Estimates only: a machine-learned model predicted what each named method would give, and no value below is a calculation or measurement. Some random noise has been added.

ML-predicted r2SCAN dopant segregation energy (best interface site relative to the semiconductor interior, negative if the interface is preferred) for the Ni3Ge/Si(001) interface with the As_Si substitutional defect (remark: an idealized interface): about -0.94 eV.
This section concerns Ta at an interstitial site where Ta2AlC meets Si(001) (remark: an idealized interface), whose dopant segregation energy (best interface site relative to the semiconductor interior, negative if the interface is preferred) in ML-predicted r2SCAN is -2.5 eV.
ML-predicted HSE06 defect-pair binding energy for a complex of Cu on the Ge sublattice and substitutional C on the Si site at nearest-neighbour separation in SiGe (F-43m) (remark: all defects neutral): 0.4 eV.
Modelling Ca occupying one Si site directly beside substitutional Au in silicon with ML-predicted HSE06, one finds that the association energy (energy released on pairing, with all species neutral) is about 1.6 eV.
In this work, the neutral-state binding energy for one vanadium atom in place of a host Ge atom and Pt at a site normally held by Ge side by side in quartz-type GeO2 at the ML-predicted HSE06 level is 4.46 eV.
Modelling a single La atom replacing Sc directly beside interstitial Cu in bixbyite Sc2O3 with ML-predicted HSE06, one finds that the defect-pair binding energy (all species neutral, positive for attraction) is 0.9 eV.
In the ML-predicted r2SCAN description of an overlayer of Nb(110) on rock salt-type LiF(110) with 3/4 ML of N at the buried interface (remark: not checked against measurements), the relaxed film-substrate work of separation is 1.22 J/m2.
